These calculated values have been blurred a little, so none is exact

1. rhombohedral LaAlO3 (space group R-3c), vacancy of La next to a vacancy of O: approximate HSE transition level above valence band (+1/0) 0.12 eV
2. monoclinic hafnia, Nb(Hf)–O(i) center: approximate HSE (remark: Nb_Hf–O_i(+1) is lower with its parts further apart) transition level above valence band (+2/+1) 0.75 eV
3. Ge (germanium), P(Ge)–S(Ge) center: approximate HSE (remark: at or just beyond a band edge in HSE06) transition level above valence band (+1/-1) 0.67 eV
4. θ-aluminum oxide (space group C2/m), Hf(Al)–N(O) center: approximate HSE transition level above valence band (0/-1) 6.2 eV
5. beta-gallium(III) oxide (space group C2/m), Cl(O)–Si(Ga) center: approximate HSE (remark: at or just beyond a band edge in HSE06) transition level above valence band (+2/0) 3.76 eV